Calculated results with some random noise added

formula & symmetry & case & theory & remark & result \\
\hline
monoclinic HfO2 & P21/c, no. 14 & Mg–La defect pair (Mg_Hf–La_Hf) & approximate HSE & the host may rearrange around La_Hf–Mg_Hf(-1) & binding energy (positive if they attract) (La_Hf(-1) + Mg_Hf(0) → La_Hf–Mg_Hf(-1)) 0.92 eV \\
diamond-cubic Ge & - & S–B defect pair (S_Ge–B_Ge) & approximate HSE & - & binding energy (positive if they attract) (Fermi level at the valence band's top) 0.43 eV \\